trigonal SrPb₂I₆ [P3̄1m, #162]
functional: ML-r2SCAN+rVV10
distance to the next valence band: 0.22 eV

monoclinic Nd₂MnTiO₆ [P2₁/c, #14]
functional: ML-r2SCAN
distance to the next conduction band: 0.0 eV